Estimated by a model fitted to DFT

[ML-HSE06] o-HfO2 [Pca21], one Ti atom in place of a host Hf atom and a single Lu atom replacing Hf side by side (remark: shallow levels aren't counted): -1/-2 thermodynamic level below the CBM = 2.14 eV
[surrogate r2SCAN] SiC, N(Si) diffusing via V(Si) with charge 0, 4H: hopping barrier for long-range diffusion = 6.55 eV